ML-DFT (r2SCAN) predicts that AlLi2KO3 (#62) (remark: without LO-TO splitting) has a top zone-centre optical mode of 871 cm^-1.

ML-DFT (r2SCAN) gives ordered SiTe0.25Se1.75 (#3) (remark: without LO-TO splitting) a top zone-centre optical mode of 484 cm^-1.

ML-hybrid DFT (HSE06) predicts that Cd2Ba4B3C9O15N9 (#1) (remark: without LO-TO splitting) has a top zone-centre optical mode of 1901 cm^-1.

ML-DFT (r2SCAN) predicts that Y3Gd3Na2Ge2S14 (#173) (remark: without LO-TO splitting) has a top zone-centre optical mode of 422 cm^-1.

ML-DFT (r2SCAN) gives HfMg3SrN4 (#8) (remark: without LO-TO splitting) a top zone-centre optical mode of 745 cm^-1.

ML-DFT (r2SCAN) predicts that Ca5SrS6 (#12) (remark: without LO-TO splitting) has a top zone-centre optical mode of 292 cm^-1.

ML-r2SCAN+U gives InScPd2O6 (#146) (remark: without LO-TO splitting) a top zone-centre optical mode of 605 cm^-1.

ML-DFT (r2SCAN) gives Ti9V4S (Cmcm) (remark: without LO-TO splitting) a top zone-centre optical mode of 357 cm^-1.

ML-r2SCAN0 predicts that TiCu2O4 (#12) (remark: without LO-TO splitting) has a top zone-centre optical mode of 740 cm^-1.

ML-PBEsol+U gives GaBr3 (#167) (remark: without LO-TO splitting) a top zone-centre optical mode of 234 cm^-1.

ML-DFT (r2SCAN) predicts that Li3Sc7Ti3Ge2S20 (C2) (remark: without LO-TO splitting) has a top zone-centre optical mode of 384 cm^-1.

ML-DFT (r2SCAN) predicts that TiCd2O4 (#95) (remark: without LO-TO splitting) has a top zone-centre optical mode of 682 cm^-1.

ML-DFT (r2SCAN) predicts that Y2C2O7 (#227) (remark: without LO-TO splitting) has a top zone-centre optical mode of 1426 cm^-1.

ML-DFT (r2SCAN) predicts that ordered Sr0.5Ca0.5O (#141) (remark: without LO-TO splitting) has a top zone-centre optical mode of 385 cm^-1.

ML-r2SCAN+rVV10 predicts that Y2SrSe4 (#63) (remark: without LO-TO splitting) has a top zone-centre optical mode of 237 cm^-1.

ML-DFT (r2SCAN) predicts that Sr2InBO5 (Cmc21) (remark: without LO-TO splitting) has a top zone-centre optical mode of 1222 cm^-1.

ML-DFT (r2SCAN) gives InAl2Sb3 (P63mc) (remark: without LO-TO splitting) a top zone-centre optical mode of 326 cm^-1.

ML-r2SCAN+rVV10 gives Cu2ZnSiTeSe3 (P1) (remark: without LO-TO splitting) a top zone-centre optical mode of 400 cm^-1.

ML-DFT (r2SCAN) gives Mo2GdKO8 (#160) (remark: without LO-TO splitting) a top zone-centre optical mode of 957 cm^-1.

ML-r2SCAN+U predicts that CrBr2Cl (#12) (remark: without LO-TO splitting) has a top zone-centre optical mode of 332 cm^-1.

ML-DFT (r2SCAN) predicts that ordered Hf1.5Ti1.5TlC (#123) (remark: without LO-TO splitting) has a top zone-centre optical mode of 612 cm^-1.

ML-DFT (r2SCAN) gives C2H7BaO8P (#14) (remark: without LO-TO splitting) a top zone-centre optical mode of 3574 cm^-1.

ML-DFT (r2SCAN) predicts that Ag6Se2S (P42/mnm) (remark: without LO-TO splitting) has a top zone-centre optical mode of 267 cm^-1.

ML-hybrid DFT (HSE06) predicts that TiDy2NaO5F (#2) (remark: without LO-TO splitting) has a top zone-centre optical mode of 787 cm^-1.

ML-DFT (r2SCAN) gives Zr7Li2Ge3O21 (#2) (remark: without LO-TO splitting) a top zone-centre optical mode of 860 cm^-1.

ML-DFT (r2SCAN) gives C7H6BNO3 (#14) (remark: without LO-TO splitting) a top zone-centre optical mode of 3379 cm^-1.

ML-r2SCAN+rVV10 gives Be(OH)2 (P-3m1) (remark: without LO-TO splitting) a top zone-centre optical mode of 3702 cm^-1.

ML-DFT (r2SCAN) predicts that Ga2Se5 (#9) (remark: without LO-TO splitting) has a top zone-centre optical mode of 304 cm^-1.

ML-r2SCAN+U gives MoErV2O6 (#14) (remark: without LO-TO splitting) a top zone-centre optical mode of 683 cm^-1.

ML-r2SCAN+rVV10 gives Ge2Bi8As6Pt3S32 (#5) (remark: without LO-TO splitting) a top zone-centre optical mode of 430 cm^-1.

ML-DFT (r2SCAN) predicts that NbTi3Ge2 (#38) (remark: without LO-TO splitting) has a top zone-centre optical mode of 329 cm^-1.

ML-r2SCAN+rVV10 predicts that MgAl7Te9IrS4 (#15) (remark: without LO-TO splitting) has a top zone-centre optical mode of 487 cm^-1.